Estimates, from a fitted model

Each compound, then its ML-estimated band gap [eV]
Mn2Dy2Se7 | 0.98
Na2InSi0.08Ga0.92Te4 | 1.40
Mg0.4O0.6 | 5.94
Ca2MnSiSn2O10 | 2.59
Al2Se2.7O0.3 | 3.29
perovskite TmGaO3 | 5.41
K2Na2GeSe4 | 2.45
HInRh4O8 | 1.77